Machine-learned estimates follow: all values approximate what the named method would give, and none is a calculation or measurement. Some random noise has been added.

Property: relaxed work of separation (impurity left on the energetically preferred surface); system: the Au(111)/AlF3(11-20) junction incorporating S at a dose of 3.6e14 cm^-2 (remark: this method failed a lab check: a work of adhesion's change between two substrates); estimated r2SCAN+rVV10 value: about 0.31 J m⁻².
For the relaxed separation work (lower of the values for leaving the impurity on the film or on the substrate) of the Nb(110)/HfSiO4(101) boundary decorated with Mg at a coverage of 2/3 ML (remark: this method failed a lab check: a work of adhesion's change between two substrates), estimated r2SCAN+rVV10 yields 2.13 J m⁻².
This section concerns the interface between Pt(111) and Li2O(111) containing 4.8e14 Cl atoms per square centimetre (remark: this method failed a lab check: a work of adhesion's change between two substrates), whose interfacial work of separation (both surfaces relaxed, impurity retained by the one that binds it more strongly) in estimated r2SCAN+rVV10 is 0.7 J m⁻².
In the estimated r2SCAN+rVV10 description of the Cd(0001)/CoSi(110) junction incorporating 3.7e14 atoms/cm² of Zr (remark: this method has passed no lab check, and failed one on pairs that react), the relaxed adhesion energy (work per area to split the interface, minimized over which surface keeps the impurity) is about 1.69 J m⁻².
Estimated r2SCAN+rVV10 puts the relaxed interfacial work of separation for an overlayer of Pb(001) on YF3(001) with Mn at 1.80 monolayer coverage at the buried interface (remark: this method failed a lab check: a work of adhesion's change between two substrates) at 0.93 J m⁻².
Estimated r2SCAN predicts the relaxed work of separation (cost per unit area of detaching the film, with the impurity on the more favourable face) for ε-TaN-structured TaN(11-20) coated with CoAl(110), with a sheet density of 6.4e14 F atoms per cm² at the boundary (remark: not checked against measurements) to be 0.1 J m⁻².
Within estimated r2SCAN, the interfacial work of separation for the Mg(0001)-on-LiF(110) interface carrying 3.8 atoms of N per square nanometre (remark: not checked against measurements) comes to about 0.98 J m⁻².
If you need the work of separation (relaxed, with the impurity staying on whichever surface gives the lower energy) for an overlayer of Ta(110) on Ti5Si3(10-10) with 5.3 atoms of S per square nanometre at the buried interface (remark: this method has passed no lab check, and failed one on pairs that react), estimated r2SCAN+rVV10 gives 2.4 J m⁻².
The work of adhesion (energy per area to part the interface into relaxed surfaces, leaving the impurity where the energy is lower) obtained with estimated r2SCAN for Sn(100) bonded to RuB2(210) with Cl at 0.92 monolayer coverage in between (remark: not checked against measurements) is 0.11 J m⁻².
According to estimated r2SCAN, the relaxed separation work (lower of the values for leaving the impurity on the film or on the substrate) for SnO(001) covered first with S at 2.6 atoms per nm² and then with Sr(001) (remark: not checked against measurements) equals 0.5 J m⁻².
For the Mo(110)/TiO2-terminated SrTiO3(001) stack with 4.9 atoms/nm² of Si between the layers (remark: not checked against measurements), the relaxed film-substrate work of separation at the estimated r2SCAN level of theory is 0.8 J m⁻².
